Learned estimates of DFT results for possibly hypothetical materials (not first-principles results)

Compound & Functional & Remark & Electron barrier [eV] \\
\hline
Mg2La/ZnO(000-1) Schottky junction & ML-r2SCAN with HSE06 band edges & this method failed a lab check & -0.16 \\
YIn/InGaP2(001) Schottky junction & ML-r2SCAN with HSE06 band edges & this method failed a lab check & 0.50 \\
ZrSi/GaN(000-1) Schottky junction & ML-r2SCAN with HSE06 band edges & this method failed a lab check & 0.42 \\
Ag3In/Cd2SeTe(001) Schottky junction & ML-r2SCAN with HSE06 band edges & this method failed a lab check & 0.02 \\
Mo/AlGaN2(000-1) Schottky junction & ML-r2SCAN with HSE06 band edges & this method failed a lab check & 1.90 \\
ScIn3/ZnSe(001) Schottky junction & ML-r2SCAN with HSE06 band edges & this method failed a lab check & 0.54 \\
MoB/CdS(10-10) Schottky junction & ML-r2SCAN with HSE06 band edges & this method failed a lab check & 0.20 \\
Ni5Ga3 on AlN(0001) & ML-r2SCAN with HSE06 band edges & this method failed a lab check & 2.60 \\
Dy/α-Ga2O3(0001) Schottky junction & ML-r2SCAN with HSE06 band edges & this method failed a lab check; 4f levels left out & -0.01 \\
NiAl/Si(110) Schottky junction, with Sn segregation & ML-r2SCAN with HSE06 band edges & this method failed a lab check & 0.43 \\
MoN/4H-SiC(0001) Schottky junction & ML-r2SCAN with HSE06 band edges & this method failed a lab check & 1.41 \\
TaAl3/SiGe(001) Schottky junction & ML-r2SCAN with HSE06 band edges & this method failed a lab check & 0.55 \\
Nb3In/diamond(110) Schottky junction & ML-r2SCAN with HSE06 band edges & this method failed a lab check & 4.40 \\
IrSn2/GaN(000-1) Schottky junction & ML-r2SCAN with HSE06 band edges & this method failed a lab check & 1.72 \\
K on Ge(110) & ML-r2SCAN with HSE06 band edges & this method failed a lab check & 0.70 \\
TiGe2/ZnO(10-10) Schottky junction & ML-r2SCAN with HSE06 band edges & this method failed a lab check & -0.28 \\